YZr2Pt2 (I4/mmm) was studied in ML-r²SCAN, where its plasma energy in r2SCAN equals 4.01 eV. Within ML-r2SCAN+rVV10 with HSE06 band edges, a Pm-3m SrTiO3(100)/Fd-3m ZnGa2O4(100) heterostructure is found to have a valence offset (film less substrate) of 1.81 eV. Si0.71W0.29O1.72N0.38 glass was studied in ML-r2SCAN+rVV10 (remark: a learned potential made the glass), where its Young's modulus equals 75 GPa. Fm-3m SrS(100) contacted by Im-3m Nb(110) was studied in ML-r2SCAN+rVV10 with HSE06 band edges (remark: this method failed a lab check), where its electron barrier equals 0.23 eV. SrHf2O6 (Pbam) was studied in ML-HSE06, where its electronic permittivity equals 3.70. Within ML-RPBE, the (212) facet of Rh8Ni12Ga6YLa6 (No. 123) is found to have an adsorption energy of N by RPBE of -0.70 eV. Within ML-r²SCAN, Tl2Rh2Sc3B8 (No. 10) is found to have a formation energy of -0.62 eV/atom. Within ML-r2SCAN+rVV10, Ge39Se31Sb30 glass (remark: a learned potential made the glass) is found to have a density of 5.32 g/cm³. Within ML-r2SCAN+rVV10 with HSE06 band edges, F substituting for Te in MgSmSbTe2Se2 (No. 2) (under the most favorable growth conditions for the defect) (remark: further charges may be stable) is found to have a formation energy with Fermi level in mid gap of 1.45 eV. Mg substituting for Al in BAl2As3 (No. 9) was studied in ML-r2SCAN with HSE06 band edges (remark: further charges may be stable), where its transition level above valence band (0/-1) equals 0.05 eV. Within ML-r2SCAN with hybrid band edges, the a-Ca0.9Sm0.1O1.05/GaN interface (remark: a learned potential made the glass; this method failed a lab check; 4f levels left out) is found to have an electron barrier of 1.02 eV. YAl0.5Sc0.5O3/Na0.5Ag0.5SbO3 grown on CaTiO3(001) was studied in an ML model of a dielectric-dependent hybrid+SOC (remark: this method failed a lab check), where its hole barrier from the first layer into the second equals -0.86 eV. LaScO3/La0.5Bi0.5ScO3 grown on SrHfO3(001) was studied in an ML model of a dielectric-dependent hybrid+SOC (remark: this method failed a lab check), where its electron barrier from the first layer into the second equals -1.58 eV. SrZr0.25Ti0.75O3/BiAlO3 grown on SrTiO3(001) was studied in an ML model of a dielectric-dependent hybrid+SOC (remark: this method failed a lab check), where its hole barrier from the first layer into the second equals -0.65 eV. Within ML-r2SCAN+rVV10 with HSE06 band edges, a Fdd2 PtF4(100)/R-3m CdCN2(01-12) heterostructure is found to have a valence offset (film less substrate) of -1.47 eV. P6_3/m Si3N4(10-10) contacted by Pm-3m FeCo(110) was studied in ML-r2SCAN+rVV10 with HSE06 band edges (remark: this method failed a lab check), where its electron barrier equals 3.74 eV.